AgGe2InSe4 (I-42m); ML-r2SCAN+rVV10; valence-band density-of-states effective mass: 1.45 m_e
TaIr3 (Pm-3m); ML-r2SCAN; unscreened Drude ħω_p: 5.48 eV
Mn2Fe4Ga2La (I4/mmm); ML-r2SCAN; wavelength of the dip in reflectivity: 465 nm
SrZnCa2F8 (Cmmm); ML-r2SCAN+U shifted to the HSE06 gap; index of refraction along c at a wavelength of 589 nm: 1.44